compound & space group & functional & remark & result \\
\hline
ordered Hg$_{0.125}$Cd$_{0.875}$Te & F-43m & ML-r2SCAN+rVV10 & - & estimated bandgap energy 0.9 eV \\
Pm-3m LaMg(100) on I4/mmm Ca4Bi2O(001) & - & ML-r2SCAN+rVV10 with HSE06 band edges & this method failed a lab check & electron barrier height 0.1 eV \\